Please note that all values here are machine-learned estimates of the indicated method's results, not actual calculations or measurements. Some random noise has been added.

In ML-predicted HSE06, the binding energy for neutral defects (positive = bound) associated with interstitial Fe next to interstitial Sc in α-quartz SiO2 (P3221) is about 0.90 eV.
Based on ML-predicted HSE06, the binding energy (positive if they attract) (between neutral defects) for B_Hf-Fᵢ in hafnon (HfSiO₄) is estimated at 2.6 eV.
ML-predicted HSE06 | the manganese-vacancy pair (Mn_{Ga}–V_{In}) in CuAu-type As₂GaIn (ordered alloy phase) | association energy (neutral pair from neutral constituents, isolated defects minus complex) | about 0.51 eV
The ML-predicted HSE06 result for the association energy for neutral pair from neutral constituents (energy released on pairing) of a nearest-neighbor Sb_As–Wᵢ pair in CuAu-type In₀.₅Ga₀.₅As (alloy with ordered site occupancy) is about 0.2 eV.
Entry for S on Se's site next to Si on Se's site in 2H-WSe2 (P63/mmc): ML-predicted HSE06 E_b (energy released on pairing) for neutral defects = about -0.07 eV.
The E_bind for neutral defects (positive means attraction) for the Re–Ba complex (ReSi–BaSi) in β-Si₃N₄, according to ML-predicted HSE06, is about 1.24 eV.
The Eb (positive if bound) for neutral defects that ML-predicted HSE06 assigns to P on O's site next to Pt on Sc's site in cubic Sc2O3 (Ia-3) is about 0.55 eV.
In this work, the binding energy (positive if they attract) (between neutral defects) for a pair made of a vacancy on the O sublattice and a Fe-for-Hf substitution in HfSiO₄ (hafnium orthosilicate) (I4₁/amd) at the ML-predicted HSE06 level is 4.4 eV.
For reference, the ML-predicted HSE06 binding energy Eb (neutral defects, positive = bound) for the P-Bi pair (P_O–Bi_O) in cassiterite (SnO₂) is 0.5 eV.
Question: For C on Te's site next to interstitial Mn in ZnTe (F-43m), what is the binding energy E$_b$ (isolated defects minus complex) for neutral defects in ML-predicted HSE06? Answer: about 3.1 eV.
Result for a defect pair of N on the Se site and Mo at an interstitial site in 2H-tungsten diselenide, ML-predicted HSE06 level, binding energy (positive if they attract) (between neutral defects): 2.9 eV.
The ML-predicted HSE06 data give the binding energy (positive if they attract) (between neutral defects) for a v_Ge-Pt_Ge pair in α-quartz germanium oxide as 4.2 eV.
Next is a vacancy of N next to Hf on Ga's site in wurtzite GaN (P63mc), where ML-predicted HSE06 puts the E_bind (positive = bound) for neutral defects at about 0.9 eV.
The entry for a vacancy of O next to C on O's site in MgO (Fm-3m) records the ML-predicted HSE06 pair binding energy for neutral defects (positive means attraction) as about 2.23 eV.
Within the ML-predicted HSE06 approximation, the binding energy of the complex (neutral pair from neutral constituents, positive if bound) for a nearest-neighbor Pt$_{i}$–S$_{N}$ pair in wurtzite GaN takes the value 0.9 eV.
If you need the binding energy (positive if they attract) (between neutral defects) for Sb on As's site next to interstitial vanadium in zinc-blende AlAs (F-43m), ML-predicted HSE06 gives 0.5 eV.
The table lists the ML-predicted HSE06 binding energy (positive if they attract) (between neutral defects) for the (Au_Si + Mo_Si) complex in zircon-type hafnium silicate as about 2.2 eV.
